Output of a DFT surrogate for materials that may not exist.

compound	symmetry	case	functional	remark	(0/1+) donor level above the valence band [eV]
calcium promethium silver telluride (CaPmAgTe₃)	P2₁/m	vacant Te site	ML-DD-RSH-CAM	further charges may be stable; 4f levels left out	0.66
C₃H₇NO₅	P2₁/c	Ni replacing N	ML-HSE06 hybrid DFT	further charges may be stable	1.91
yttrium magnesium hafnium oxide (Y₂MgHf₆O₁₆)	R3̄	Cr replacing Y	ML-HSE06 hybrid DFT	further charges may be stable	1.13
Y₃ZrGa₉PbO₂₂	P2₁	vacant Ga site	ML-r2SCAN+rVV10 with HSE06 band edges	further charges may be stable	1.65
bismuth rhodium sulfide (BiRhS)	P2₁3	Cl replacing S	ML-HSE06 hybrid DFT	further charges may be stable	0.90
silver gallium hafnium sulfide (AgGaHfS₄)	I4̄	Ga-on-Ag antisite	ML-HSE06 hybrid DFT	further charges may be stable	1.71
CaAs2S4	Pnma	La on Ca's site	ML-HSE06 hybrid DFT	further charges may be stable	1.69
C₁₀H₁₄O₃	P2₁	Cl replacing O	ML-HSE06 hybrid DFT	further charges may be stable	2.36
Ca₄MgGe₂N₆	Fddd	O replacing N	ML-HSE06 hybrid DFT	further charges may be stable	2.61
Zn2GaO2N	Cmc21	N on O's site	ML-HSE06 hybrid DFT	further charges may be stable	0.22
Sr₂GeSe₄	Ama2	Sn replacing Ge	ML-DD-RSH-CAM	further charges may be stable	0.68
Cd₂Si₂As₃P	C2	vacant P site	ML-DD-RSH-CAM	further charges may be stable	0.56
ordered Hg₀.₅Cd₀.₅O	R3̄m	Er replacing Hg	ML-r2SCAN with HSE06 band edges	further charges may be stable; 4f levels left out	1.60
ordered Mg₀.₇₅Hg₀.₂₅Te	P4̄3m	Al replacing Mg	ML-DD-RSH-CAM	further charges may be stable	2.46
zinc(II) sulfide	P3m1	U replacing Zn	ML-HSE06 hybrid DFT	further charges may be stable	2.86
strontium calcium oxide (Sr₂CaO₃)	P3̄m1	La replacing Sr	ML-HSE06 hybrid DFT	further charges may be stable	4.92
zinc lead oxide (ZnPbO₃)	R3c	interstitial H	ML-HSE06 hybrid DFT	further charges may be stable	1.44
lanthanum orthoantimonate	P2₁/c	Ga replacing La	ML-r2SCAN with HSE06 band edges	further charges may be stable	1.02
barium silver oxide (BaAg₂O₂)	I4₁/amd	C replacing O	ML-r2SCAN with HSE06 band edges	further charges may be stable	1.49
rock salt-derived Mg₂NbN₃	C2/m	Nb-on-Mg antisite	ML-r2SCAN with HSE06 band edges	further charges may be stable	1.90
beryllium diphosphide	C2/c	Si replacing P	ML-HSE06 hybrid DFT	further charges may be stable	0.04
cesium silver arsenide (Cs₃Ag₃As₂)	R3̄m	Ho replacing Ag	ML-DD-RSH-CAM	further charges may be stable; 4f levels left out	1.41
ordered Mg₀.₅Cd₀.₅O	Cm	vanadium replacing Mg	ML-DD-RSH-CAM	further charges may be stable	3.57
indium gallium oxide (InGaO₃)	P6₃/mmc	Cl replacing O	ML-r2SCAN with HSE06 band edges	further charges may be stable	3.26